Q: What does ML-DFT-r2SCAN give for KW2O6 (Fd-3m)?
A: The ΔE$_{f}$ with SOC is -2.35 eV/atom.

Q: What does ML-DFT-r2SCAN give for TlVZn$_{3}$Cr$_{4}$S$_{11}$ (R-3, rhombohedral)?
A: The ΔE$_{f}$ with SOC is -0.95 eV/atom.

Task: estimate the ML-DFT-r2SCAN result for ScNbC (Pmn21).
Answer: ΔE$_{f}$ with SOC -0.56 eV/atom

Q: What does ML-DFT-r2SCAN give for Zr5TiIn4 (P4/mmm)?
A: The ΔE$_{f}$ with SOC is -0.31 eV/atom.

Q: What does ML-DFT-r2SCAN give for Gd$_{2}$Al$_{4}$Te$_{9}$ (P4$_{2}$/mnm, tetragonal)?
A: The ΔE$_{f}$ with SOC is -0.87 eV/atom.

Q: What does ML-r2SCAN+rVV10 give for Hg$_{3}$(LaO$_{3}$)$_{2}$ (C2/m, monoclinic)?
A: The ΔE$_{f}$ with SOC is -1.98 eV/atom.

Task: estimate the ML-DFT-r2SCAN result for PrAuSb$_{2}$ (P4/nmm, tetragonal).
Answer: ΔE$_{f}$ with SOC -0.82 eV/atom

Task: estimate the ML-DFT-r2SCAN result for TlKPuSe$_{3}$ (Cmcm, orthorhombic).
Answer: ΔE$_{f}$ with SOC -1.30 eV/atom

Task: estimate the ML-DFT-r2SCAN result for HfPdZn$_{4}$ (P6/mmm, hexagonal).
Answer: ΔE$_{f}$ with SOC -0.33 eV/atom

Q: What does ML-r2SCAN+rVV10 give for La$_{4}$Sb$_{3}$As (Cmmm, orthorhombic)?
A: The ΔE$_{f}$ with SOC is -1.58 eV/atom.

Task: estimate the ML-r2SCAN+rVV10 result for PuCdPb$_{5}$Cl$_{16}$ (C2/c, monoclinic).
Answer: ΔE$_{f}$ with SOC -1.48 eV/atom

Q: What does ML-DFT-r2SCAN give for In$_{2}$IrPd$_{2}$Pt$_{2}$ (C2/m, monoclinic)?
A: The ΔE$_{f}$ with SOC is -0.29 eV/atom.

Task: estimate the ML-DFT-r2SCAN result for La3Ta2Co3Ru3 (I4/mmm).
Answer: ΔE$_{f}$ with SOC -0.16 eV/atom

Task: estimate the ML-DFT-r2SCAN result for Y$_{2}$Sc$_{3}$Al$_{10}$Pd$_{15}$ (P4/mmm, tetragonal).
Answer: ΔE$_{f}$ with SOC -0.93 eV/atom

Task: estimate the ML-r2SCAN+rVV10 result for CaBaSe$_{2}$ (P4/nmm, tetragonal).
Answer: ΔE$_{f}$ with SOC -2.30 eV/atom

Q: What does ML-DFT-r2SCAN give for IrPdSn$_{4}$ (C2/m, monoclinic)?
A: The ΔE$_{f}$ with SOC is -0.26 eV/atom.